Approximate values from a learned model for possibly hypothetical materials:

When Li₆Bi₇Te₁₄ (P3̄m1) is calculated with ML-r2SCAN+rVV10, the formation energy E_f calculated with spin–orbit coupling (SOC) is -0.50 eV atom⁻¹.